# Properties predicted by machine learning for real and hypothetical materials (not calculations)

With ML-r2SCAN+U, we obtain for InCrBF₆ [P1, triclinic] a logarithmic derivative of the magnetic moment with respect to volume of 0.0. With ML-r2SCAN+U, we obtain for Mn₂Tb₃Sb₃O₁₄ [R3̄m, rhombohedral] (remark: 4f moments left out) a logarithmic derivative of the magnetic moment with respect to volume of 0.0. Calculations on GaCoTh [P6̄2m, hexagonal] with ML-DFT (r2SCAN) yield a logarithmic derivative of the magnetic moment with respect to volume of 4.8. Calculations on RuRh₄Cr [Cmmm, orthorhombic] with ML-DFT (r2SCAN) yield a logarithmic derivative of the magnetic moment with respect to volume of 2.6. With ML-r2SCAN+U, we obtain for Co2CrZr3(PO4)6 [R3] a logarithmic derivative of the magnetic moment with respect to volume of 0.1. With ML-DFT (r2SCAN), we obtain for La5Al18Co3Pt3 [P4mm] a logarithmic derivative of the magnetic moment with respect to volume of 4.9. With ML-DFT (r2SCAN), we obtain for Nb3Ni21P8 [C2/m] a logarithmic derivative of the magnetic moment with respect to volume of 4.7. Calculations on AlMoGe3 [I4mm] with ML-DFT (r2SCAN) yield a logarithmic derivative of the magnetic moment with respect to volume of 3.1. With ML-DFT (r2SCAN), we obtain for InCo₆Sb₂ [P6̄2m, hexagonal] a logarithmic derivative of the magnetic moment with respect to volume of 0.9. Calculations on MnNiFe₃O₆ [R3̄c, rhombohedral] with ML-r2SCAN+U yield a logarithmic derivative of the magnetic moment with respect to volume of 0.2. With ML-DFT (r2SCAN), we obtain for Hf2FeIr3 [R-3m] a logarithmic derivative of the magnetic moment with respect to volume of 0.9. Calculations on RhIr₂NiCu₄O₁₄ [P3, trigonal] with ML-DFT (r2SCAN) yield a logarithmic derivative of the magnetic moment with respect to volume of 1.2. With ML-DFT (r2SCAN), we obtain for RuW₇ [Immm, orthorhombic] a logarithmic derivative of the magnetic moment with respect to volume of 6.7. With ML-r2SCAN+U, we obtain for AlMnF₅ [Immm, orthorhombic] a logarithmic derivative of the magnetic moment with respect to volume of 0.0. With ML-r2SCAN+U, we obtain for Mn₃ClF₅ [Cmmm, orthorhombic] a logarithmic derivative of the magnetic moment with respect to volume of 0.0. Calculations on PdNi₄In [F4̄3m, cubic] with ML-DFT (r2SCAN) yield a logarithmic derivative of the magnetic moment with respect to volume of 1.5. With ML-DFT (r2SCAN), we obtain for TmFePt4 [F-43m] (remark: 4f moments left out) a logarithmic derivative of the magnetic moment with respect to volume of 0.4. Calculations on MnAg₂GeTe₂S₂ [C2, monoclinic] with ML-DFT (r2SCAN) yield a logarithmic derivative of the magnetic moment with respect to volume of 0.1. With ML-DFT (r2SCAN), we obtain for AgCu₃In₃Cr [Pmm2, orthorhombic] a logarithmic derivative of the magnetic moment with respect to volume of 0.5. With ML-DFT (r2SCAN), we obtain for Rh₁₂Mn₅Ca₂ [R3̄m, rhombohedral] a logarithmic derivative of the magnetic moment with respect to volume of 0.7. Calculations on Ni₃V₅Y₄ [R3̄m, rhombohedral] with ML-DFT (r2SCAN) yield a logarithmic derivative of the magnetic moment with respect to volume of 3.3. With ML-DFT (r2SCAN), we obtain for AlPb₂MoN [P4/mmm, tetragonal] a logarithmic derivative of the magnetic moment with respect to volume of 4.0. Calculations on Zn₃RuY₂ [R3̄m, rhombohedral] with ML-DFT (r2SCAN) yield a logarithmic derivative of the magnetic moment with respect to volume of 3.1. With ML-DFT (r2SCAN), we obtain for MgCo₃Nb₂ [P6₃/mmc, hexagonal] a logarithmic derivative of the magnetic moment with respect to volume of 1.3. Calculations on CrTiS4 [P21/c] with ML-r2SCAN+U yield a logarithmic derivative of the magnetic moment with respect to volume of 0.6. Calculations on VGa5Mo4Ru3W [P4/mmm] with ML-DFT (r2SCAN) yield a logarithmic derivative of the magnetic moment with respect to volume of 7.5. Calculations on MnTe₂O₄ [Fd3̄m, cubic] with ML-r2SCAN+U yield a logarithmic derivative of the magnetic moment with respect to volume of 0.1. Calculations on CeTl₃Br₆ [P2₁/c, monoclinic] with ML-r2SCAN+U+rVV10 yield a logarithmic derivative of the magnetic moment with respect to volume of 0.0. Calculations on IrRu₂Ba₃O₉ [R3̄m, rhombohedral] with ML-DFT (r2SCAN) yield a logarithmic derivative of the magnetic moment with respect to volume of 0.8. With ML-DFT (r2SCAN), we obtain for AuCr₄Sn₅ [P4/mmm, tetragonal] a logarithmic derivative of the magnetic moment with respect to volume of 0.8. Calculations on NaCo2P3O10 [P21/m] with ML-r2SCAN+U yield a logarithmic derivative of the magnetic moment with respect to volume of 0.0.